Estimates for ideal, clean interfaces

Crystal  Theory  Remark  Result
rhombohedral CuAlO<sub>2</sub> (01-12) on a SrBiO<sub>3</sub> (010) substrate  ML-r2SCAN+rVV10  -  work of separation (WoS) 1.6 J/m²
Fm-3m TiN(100) on P4/mmm CuAu(110)  ML-r2SCAN+rVV10  -  work of separation (WoS) 1.65 J/m²
Ru (10-10) on a Cu<sub>3</sub>Sn (001) substrate  ML-r2SCAN+rVV10  -  work of separation (WoS) 4.17 J/m²
R-3m SrCN2(01-12) on P4mm PbTiO3(100)  ML-r2SCAN+rVV10  -  work of separation (WoS) 1.41 J/m²
Fd-3m LaMg2(100) on Fm-3m HfO2(111)  ML-r2SCAN+rVV10  this method failed a lab check: work of separation  work of separation (WoS) 1.28 J/m²
Mo<sub>2</sub>B (101) on a RbAgO (110) substrate  ML-r2SCAN+rVV10  this method failed a lab check: work of separation  work of separation (WoS) 2 J/m²
TaNi<sub>2</sub> (110) on a FeNi<sub>3</sub> (111) substrate  ML-r2SCAN+rVV10  -  work of separation (WoS) 5.27 J/m²
TaAs (101) on a Rh (100) substrate  ML-r2SCAN+rVV10  -  work of separation (WoS) 4.77 J/m²
HfMo<sub>2</sub> (100) on a Zr (0001) substrate  ML-r2SCAN+rVV10  -  work of separation (WoS) 4.42 J/m²
NbRu (110) on a hexagonal MoS<sub>2</sub> (0001) substrate  ML-r2SCAN+rVV10  this method failed a lab check: work of separation  work of separation (WoS) 1.77 J/m²
rutile-type SiO<sub>2</sub> (110)–Pb (001) interface  ML-r2SCAN+rVV10  this method failed a lab check: a work of adhesion's change between two substrates  interfacial cleavage energy 0.5 J/m²
Mo<sub>2</sub>N (101) on a Cu<sub>2</sub>CdSiTe<sub>4</sub> (001) substrate  ML-r2SCAN+rVV10  this method failed a lab check: work of separation  work of separation (WoS) 2.8 J/m²
TaS<sub>2</sub> (0001) on a KDyS<sub>2</sub> (0001) substrate  ML-r2SCAN+rVV10  this method failed a lab check: work of separation  work of separation (WoS) 0.42 J/m²
Pm-3m LaPb3(110) on Cmcm CaAg(010)  ML-r2SCAN+rVV10  -  work of separation (WoS) 1.56 J/m²
Ni (110) on a Nb<sub>5</sub>Ge<sub>3</sub> (110) substrate  ML-r2SCAN+rVV10  -  work of separation (WoS) 4.84 J/m²
Fm-3m NaCl(100) on C2/c NdB3O6(10-1)  ML-r2SCAN+rVV10  -  work of separation (WoS) 0.44 J/m²
LiPb (01-12) on an Au (111) substrate  ML-r2SCAN+rVV10  -  work of separation (WoS) 1.63 J/m²
PtCoO<sub>2</sub> (0001) on a Pd (111) substrate  ML-r2SCAN+rVV10  -  work of separation (WoS) 5.1 J/m²
R-3m Ti5Al2C3(0001) on P63mc AlN(11-20)  ML-r2SCAN+rVV10  this method failed a lab check: work of separation  work of separation (WoS) 2.95 J/m²
Ti<sub>2</sub>Se (010) on a Pt<sub>6</sub>Si<sub>5</sub> (001) substrate  ML-r2SCAN+rVV10  -  work of separation (WoS) 3.33 J/m²
YSi (010) on a bcc W (100) substrate  ML-r2SCAN+rVV10  -  work of separation (WoS) 3.07 J/m²
N-terminated Ti<sub>3</sub>AlN (111)–CuZn (110) interface  ML-r2SCAN+rVV10  this method has passed no lab check, and failed one on pairs that react  interfacial cleavage energy 2.3 J/m²
P6/mmm YSi2(11-20) on P6/mmm TiB2(0001)  ML-r2SCAN+rVV10  -  work of separation (WoS) 3.56 J/m²
Cu<sub>2</sub>ZnSnS<sub>4</sub> (001) on a rhombohedral LaAlO<sub>3</sub> (01-12) substrate  ML-r2SCAN+rVV10  -  work of separation (WoS) 1.49 J/m²